Output of a DFT surrogate (not first-principles results).

Task: estimate the ML-r2SCAN+U result for Rb3BiNp2O9 in P-3m1.
Answer: estimated band gap 1.39 eV

Q: What does ML-r²SCAN give for a Ru$_{3}$Ta gate on a-SiO$_{2}$ (remark: a learned potential made the glass)?
A: The unrelaxed work of adhesion is 1.16 J/m^2.

Task: estimate the ML-r2SCAN, quasi-harmonic to first order result for Ce$_{3}$Pd$_{6}$PbC$_{5}$ in Pmmm.
Answer: r2SCAN-calculated average linear thermal expansivity at T = 300 K 10.6 ×10⁻⁶ K⁻¹

Q: What does ML-r2SCAN+rVV10 give for Cu as a dilute alloying solute in Bi in C2/m?
A: The solution energy relative to the elemental solute is 1.14 eV.

Task: estimate the ML-r2SCAN+rVV10 result for PRu$_{4}$Se$_{2}$S$_{3}$ in R$\bar{3}$m (remark: without LO-TO splitting).
Answer: highest phonon wavenumber at q = 0 (without LO–TO splitting) 440 1/cm

Task: estimate the ML model of a dielectric-dependent hybrid + spin-orbit coupling result for the BiIn$_{0.5}$Sc$_{0.5}$O$_{3}$/KTaO$_{3}$ heterojunction grown on KTaO$_{3}$(001) (remark: this method failed a lab check).
Answer: electron barrier from the first layer into the second layer -0.71 eV

Q: What does ML-r2SCAN+rVV10 give for Cu$_{2}$CdGeSe$_{4}$(001) (I$\bar{4}$2m) covered by Nb(110) (Im$\bar{3}$m) (remark: this method failed a lab check)?
A: The W$_{sep}$ is 2.74 J/m^2.

Task: estimate the ML-r²SCAN result for PtIn2 on Si(110), with segregated Ti.
Answer: interface energy 0.59 J/m^2

Q: What does ML-r2SCAN with hybrid band edges give for amorphous Nb0.6Ga0.4O2.1 on InGaAs2 (remark: a learned potential made the glass; this method failed a lab check)?
A: The electron injection barrier is 1.77 eV.

Task: estimate the ML-r2SCAN+rVV10 with HSE06 band edges result for the VSe$_{2}$/single-layer h-BN contact (remark: this method failed a lab check).
Answer: n-type Schottky barrier 3.90 eV

Q: What does ML-HSE06 + spin-orbit coupling give for the GaSb$_{0.5}$As$_{0.5}$/GaSb$_{0.875}$As$_{0.125}$ heterojunction grown on GaSb(001) (remark: this method failed a lab check)?
A: The hole barrier from the first layer into the second layer is -0.06 eV.

Task: estimate the ML-r²SCAN result for a crystalline NbRu gate on a-Al$_{2}$O$_{3}$, interfacial oxygen 7 nm⁻² (remark: a learned potential made the glass).
Answer: unrelaxed work of adhesion 2.20 J/m^2

Q: What does an ML model of a learned potential give for amorphous Si$_{0.75}$Y$_{0.25}$O$_{0.938}$N$_{0.625}$?
A: The density ρ is 3.39 g/cm3.

Task: estimate the ML-r2SCAN+rVV10 result for NaMgPSe$_{4}$ in P2$_{1}$/m.
Answer: hole effective mass m$_{h}$* 1.03 mₑ

Task: estimate the ML-r²SCAN result for CaThSi$_{2}$ in C2/c.
Answer: estimated band gap 0.00 eV

Task: estimate the ML-r²SCAN result for a crystalline AlW gate on a-Al$_{2}$O$_{3}$ (remark: a learned potential made the glass).
Answer: unrelaxed work of adhesion 2.29 J/m^2

Q: What does ML-RPBE give for the (001) surface of Gd6Cr2Si2N7 in Cmcm?
A: The ΔE_N (RPBE) is -0.45 eV.

Q: What does an ML model of a learned potential give for amorphous As$_{39}$Ga$_{5}$Se$_{56}$?
A: The density ρ is 4.33 g/cm3.

Task: estimate the ML-r²SCAN result for Nb3Ga on AlSb(001).
Answer: interface energy 0.75 J/m^2

Task: estimate the ML-HSE result for the CdCaSe$_{2}$ (0 1 0) surface in C222 (from the bulk band edges).
Answer: ionisation energy 6.29 eV

Q: What does ML-r2SCAN+rVV10, quasi-harmonic to first order give for YAs$_{15}$O$_{24}$ in Pm?
A: The r2SCAN-calculated average linear thermal expansivity at T = 300 K is 11.9 ×10⁻⁶ K⁻¹.

Task: estimate the ML-HSE result for HoV$_{5}$Cu$_{2}$O$_{16}$ in Cmmm (remark: 4f levels left out).
Answer: estimated band gap 3.49 eV

Task: estimate the ML-HSE result for amorphous As22Ga36S42 (remark: a learned potential made the glass).
Answer: estimated band gap excluding tail states 2.50 eV

Q: What does ML-r²SCAN give for the Mg$_{5}$Sb$_{4}$Se$_{11}$ (20$\bar{2}$1) surface in P321?
A: The ionisation energy is 5.36 eV.